Machine-learning estimates, not calculations

Crystal & Space group & Case & Functional & Remark & Result \\
\hline
ferroelectric orthorhombic HfO2 & - & first-neighbour pair formed by C occupying one O site and the W-on-Hf substitution & ML-estimated HSE06 & shallow levels aren't counted & thermodynamic 0/-1 level above the valence band 3.86 eV \\
diamond cubic Si & - & Ni_i interstitial beside an Ag atom occupying a Si site & ML-estimated HSE06 & shallow levels aren't counted & transition level for +1/0 relative to the VBM 0.2 eV \\
alpha-Al2O3 & - & Hf on Al's site next to Y on Al's site & ML-HSE06 & shallow levels aren't counted & thermodynamic charge transition level (0/-1) from the valence band 7.06 eV \\
2H-AlN & - & Zn_Al substitution paired with substitutional zinc on the aluminum sublattice & ML-estimated HSE06 & shallow levels aren't counted & ε(-1/-2) referenced to the valence band edge 1.76 eV \\
4H-SiC & - & Sb_Si-Cr_i complex & ML-estimated HSE06 & shallow levels aren't counted & ε(+1/0) − E_V 2.44 eV \\
α-GaN & - & Ta_Ga-Ta_Ga complex & ML-estimated HSE06 & shallow levels aren't counted & transition level above valence band (+4/+3) 1.49 eV \\
alpha-quartz silica & No. 154 & complex of an O vacancy defect and an interstitial vanadium atom & surrogate hybrid DFT (HSE06) & shallow levels aren't counted & donor level (+1/0) above E$_{v}$ 5.23 eV \\
HfZrO4 & Pc & 1NN complex of substitutional Li on the Hf site with the B_Zr substitutional defect, an ordered alloy & estimated HSE06 & shallow levels aren't counted & ε(0/-1) above the valence band maximum 1.33 eV \\
monoclinic ZrO2 & - & nearest-neighbour configuration of Cd occupying one Zr site and Y occupying one Zr site & ML-estimated HSE06 & shallow levels aren't counted & location of ε(-1/-3) above the valence band edge 1.55 eV \\